Estimated by a model fitted to DFT

compound; space group; case; functional; result
cubic GaAs; -; nearest-neighbor V_As–Mn_i pair; ML-DFT-HSE06; binding energy (positive if they attract) (v_As(+1) + Mn_i(0) → v_As–Mn_i(+1)) 1.67 eV
β-Ga2O3; C2/m, monoclinic; nearest-neighbor Be_i–Na_i pair; estimated DFT-HSE06; binding energy (positive if they attract) (Fermi level at the host's own trapped hole's level) -0.56 eV
wurtzite GaN; -; nearest-neighbor Ge_Ga–Ga_i pair; ML-estimated DFT-HSE06; binding energy (positive if they attract) (Ge_Ga(+1) + Ga_i(+3) → Ge_Ga–Ga_i(+4)) -1.53 eV
bixbyite In2O3; Ia-3, cubic; nearest-neighbor N_O–Na_i pair; estimated DFT-HSE06; binding energy (positive if they attract) (N_O(+1) + Na_i(+1) → N_O–Na_i(+2)) -0.15 eV
CaF2; Fm-3m; C on Ca's site next to S on F's site; surrogate DFT-HSE06; binding energy (positive if they attract) (between neutral defects) 3.25 eV
rutile SnO2; P42/mnm, tetragonal; nearest-neighbor C_O–Li_i pair; estimated DFT-HSE06; binding energy (positive if they attract) (Fermi level at the valence band's top) -1.64 eV
sphalerite ZnSe; -; nearest-neighbor In_Zn–V_Zn pair; surrogate DFT-HSE06; binding energy (positive if they attract) (between neutral defects) 2.39 eV
wurtzite AlN; P63mc, hexagonal; nearest-neighbor Fe_Al–Sr_Al pair; estimated DFT-HSE06; binding energy (positive if they attract) (Fe_Al(-1) + Sr_Al(-1) → Fe_Al–Sr_Al(-2)) -0.34 eV